# Predictions of a model fitted to DFT for materials that may not exist (not calculations)

ML-r²SCAN+rVV10 run on magnesium mercury sulfide Mg₂HgS₃ [Cmc2₁] (remark: without LO-TO splitting) finished: maximum zone-center phonon frequency (no LO-TO splitting) = 357 1/cm
ML-HSE06 run on amorphous Ti₀.₇₇Si₀.₁₄Ta₀.₀₉O₂.₀₄₅ (remark: a learned potential made the glass) finished: predicted band gap including tail states = 4.0 eV
ML-r2SCAN run on Na5Nd4Se4O16F [I-4] (remark: without LO-TO splitting) finished: maximum zone-center phonon frequency (no LO-TO splitting) = 795 1/cm
ML-r²SCAN+rVV10 run on orthorhombic PbO(100) on an orthorhombic RuP₂(101) substrate (remark: this method failed a lab check) finished: work of interfacial separation = 0.6 J/m2
ML-r²SCAN+rVV10 run on tetragonal ZrO₂(101) on an orthorhombic Si₂N₂O(110) substrate (remark: this method failed a lab check) finished: work of interfacial separation = 2.4 J/m2
ML-HSE06+SOC run on In₀.₀₆₂₅Al₀.₈₇₅Ga₀.₀₆₂₅Sb–In₀.₈₁₂₅Al₀.₀₆₂₅Ga₀.₁₂₅P heterointerface, coherently strained to (001)-oriented AlP (remark: this method failed a lab check) finished: barrier height for electrons going from In₀.₀₆₂₅Al₀.₈₇₅Ga₀.₀₆₂₅Sb to In₀.₈₁₂₅Al₀.₀₆₂₅Ga₀.₁₂₅P = 0.3 eV
ML-r2SCAN run on Co₂SbAl(101) [P4/mmm] finished: work function = 4.5 eV
ML-r²SCAN+rVV10 run on amorphous Ge43Ga57 (remark: a learned potential made the glass) finished: E_form = 0.2 eV atom⁻¹
ML-r²SCAN+rVV10 run on ordered Mg₀.₂₅Zn₀.₇₅Se(102) [I4̄2m] finished: ionization energy = 6.1 eV
ML-r²SCAN+rVV10 run on Ac₇Be₄Ga₇Se₁₄S₅ [P1] finished: hole mass = 0.8 m_0
ML-r²SCAN+rVV10 with HSE06 band edges run on rock salt-type NaCl(001)/Ag(001) interface finished: E_c − E_F at the interface = 2.6 eV
ML-r2SCAN run on Rh–diamond(001) interface finished: interfacial energy σ = 3.7 J/m2